Compound, Symmetry, Method, Bulk over shear modulus
Ba₃GeTe₄, #25, ML-r2SCAN+rVV10, 1.97
Ni₃Cu₄, #139, ML-r²SCAN, 2.53
Mg₁₄GaAu, #123, ML-r²SCAN, 2.53
YRh4Zn8, I4/mmm, ML-r²SCAN, 2.44
ordered Ba₂.₅Ca₀.₅As₂, #71, ML-r2SCAN+rVV10, 2.69
LaSiPd₂Ga₂, #38, ML-r²SCAN, 2.34
MgSrZn₂SnSi, #156, ML-r²SCAN, 1.52
Cu₈SnGe₂MoS₁₂, #9, ML-r²SCAN, 2.38
Fe₂GeF₈, #121, ML-r2SCAN+U, 3.65
La₃Pd₂CuAl₃, #189, ML-r²SCAN, 2.40
stannite Cu₂FeSnTe₄, -, ML-r2SCAN+rVV10, 2.57
MgPd2In, Cmcm, ML-r²SCAN, 3.48
MgZrSi₂Ag₂Pd₈, #65, ML-r²SCAN, 3.20
BeSi3As2, I-4m2, ML-r²SCAN, 1.35
CuFe2V2O8, I41/acd, ML-r2SCAN+U, 2.71
Cu₂AsSe₃, #44, ML-r²SCAN, 3.15
ZrTi₃Zn₁₃Pd₆Rh, #5, ML-r²SCAN, 3.08
Ag₂(LaF₄)F₂, #26, ML-r²SCAN, 3.76
S₂Bi, #69, ML-r2SCAN+rVV10, 2.49
PbGd2As2O, P2/m, ML-r²SCAN, 1.94
Bi₂AgAu₃, #99, ML-r²SCAN, 5.62
Sr2Cd2OSe2F2, I4/mmm, ML-r²SCAN, 2.03
Sr₂FeSb₃, #8, ML-r²SCAN, 2.18
C₃H₃MnMgO₆, #28, ML-r2SCAN+U+rVV10, 2.34